Rough figures, taken from calculations and perturbed at random

Q: What does approximate HSE06 give for Sc in place of one Hf atom in HfO2 (Pca21) (remark: the host may rearrange around Sc_Hf(+1))?
A: The thermodynamic +1/0 level above the valence band is 0.12 eV.